Estimates, from a fitted model

ML-estimated polycrystalline Young's modulus [gigapascals]:
zirconium cadmium sulfide (Zr2Cd3S7) | 63
intermetallic CuNbV | 180
C7 Ga6 Mg4 N3 | 210
intermetallic Zn10.03Co2.74Ni0.1 | 150
samarium calcium aluminum oxide (Sm2CaAl2O7) | 260
Cu5.99Si5Au0.01 | 150
intermetallic Mn2Pt13 | 210
K2Nb | 10
C0.99B0.01 | 1100
gadolinium holmium tantalum sulfide (GdHo2TaS7) | 100
Ti2SnO0.05C0.95 | 210
hafnium cobalt sulfide (Hf3Co2S8) | 80
titanium niobium indium nitride (Ti2Nb2In3N) | 190
Al0.7In0.3N | 250
intermetallic Cu0.1Pt0.9 | 200
C4 Hf4 N1 Ta1 (Fm-3m) | 470
Sm2ZnYb2O7 | 180
intermetallic MnAlPd2 | 110
B2 C2 Cd1 | 240
hafnium titanium nitride (Hf0.38Ti0.62N) | 430
Lu3TaO7 | 220
Sc2Ge2O7 | 190
Ti2AlC0.39N0.61 | 290
intermetallic ZrCu2 | 120